# Properties predicted by machine learning for known or invented materials

With ML-r²SCAN+rVV10, we obtain for Ag2CdSiTe2S2 in Fmm2 an elastic tensor component C13 of 46 GPa.